Estimated by a model fitted to DFT

We ran ML-estimated r2SCAN+rVV10 on P4/mmm TaRu(101) on Cmcm ScGe2(010) and found that its work of separation is 3.93 J/m².

We ran ML-estimated r2SCAN+rVV10 on monoclinic Te₂O₅(100) on a rhombohedral ZrCl₂(0001) substrate and found that its work of separation is 0.36 J/m².

When cubic YbHg(110) on an orthorhombic Ag₂BaSnS₄(100) substrate is calculated with ML-estimated r2SCAN+rVV10 (remark: this method failed a lab check: work of separation), the work of separation is 1.4 J/m².

When trigonal MgI₂(011̄1) on a rhombohedral Sb₂Te₃(0001) substrate is calculated with ML-estimated r2SCAN+rVV10, the work of separation is 0.21 J/m².

We ran ML-estimated r2SCAN+rVV10 on Pnma Ni2Ge(101) on I4/mmm SrGa4(101) and found that its work of separation is 2.67 J/m².

We ran ML-estimated r2SCAN+rVV10 on Fd-3m LaRh2(110) on Pm-3m PdCu3(110) and found that its work of separation is 3.79 J/m².

When cubic Ti₃AlN(110) on an orthorhombic PdGe(111) substrate is calculated with ML-estimated r2SCAN+rVV10, the work of separation is 4.11 J/m².

We ran ML-estimated r2SCAN+rVV10 on rhombohedral ZnSnF₆(011̄2) on a rhombohedral Ga₂O₃(011̄2) substrate and found that its work of separation is 1.03 J/m².

We ran ML-estimated r2SCAN+rVV10 on tetragonal Hf₂Ge(101) on a cubic TmMg(110) substrate and found that its work of separation is 2.52 J/m².

When cubic ScSe(100) on a cubic Na(100) substrate is calculated with ML-estimated r2SCAN+rVV10, the work of separation is 0.44 J/m².

We ran ML-estimated r2SCAN+rVV10 on cubic YPt₃(100) on a tetragonal RuO₂(110) substrate and found that its work of separation is 2.95 J/m².

We ran ML-estimated r2SCAN+rVV10 on cubic Cu₃TaS₄(110) on a rhombohedral ZnPtF₆(011̄2) substrate and found that its work of separation is 0.65 J/m².

We ran ML-estimated r2SCAN+rVV10 on tetragonal HfSiS(001) on a tetragonal W₂B(211) substrate and found that its work of separation is 1.78 J/m².

We ran ML-estimated r2SCAN+rVV10 on P-3m1 MgBr2(0001) on C2/c Bi2Ti4O11(201) and found that its work of separation is 0.2 J/m².

We ran ML-estimated r2SCAN+rVV10 on the Na(110)–SrVO₃(110) (cubic perovskite type) interface (remark: this method has passed no lab check, and failed one on pairs that react) and found that its work of separation is 0.93 J/m².

When P63/mmc Mo2GaC(0001) on P63/mmc Pt2B(0001) is calculated with ML-estimated r2SCAN+rVV10, the work of separation is 5.43 J/m².

When cubic Rh₂P(100) on a hexagonal Pt₂Si₃(101̄0) substrate is calculated with ML-estimated r2SCAN+rVV10, the work of separation is 4.75 J/m².

When P-6m2 ZrTe(10-11) on Fdd2 Ag2O3(010) is calculated with ML-estimated r2SCAN+rVV10 (remark: this method failed a lab check: work of separation), the work of separation is 9.03 J/m².

When hexagonal AuSn(0001) on a rhombohedral RbLaO₂(0001) substrate is calculated with ML-estimated r2SCAN+rVV10 (remark: this method failed a lab check: work of separation), the work of separation is 0.69 J/m².

We ran ML-estimated r2SCAN+rVV10 on cubic TiRu(110) on a cubic PtAs₂(110) substrate (remark: this method failed a lab check: work of separation) and found that its work of separation is 3.52 J/m².

We ran ML-estimated r2SCAN+rVV10 on cubic TiN(100) on an orthorhombic PtGe(011) substrate and found that its work of separation is 1.33 J/m².

We ran ML-estimated r2SCAN+rVV10 on I-42m Cu2CdGeSe4(001) on Pm-3m Mg3NF3(100) and found that its work of separation is 0.73 J/m².

We ran ML-estimated r2SCAN+rVV10 on cubic HoTl(110) on a hexagonal ThIr₅(0001) substrate and found that its work of separation is 4.25 J/m².

When W(111) (Pm3̄n) on a cubic Li₂Se(111) substrate is calculated with ML-estimated r2SCAN+rVV10 (remark: this method failed a lab check: work of separation), the work of separation is 1.75 J/m².